ML-r2SCAN gives the Ca4B6O13 (111) surface (I-43m) a surface energy σ of 1.0 J/m2.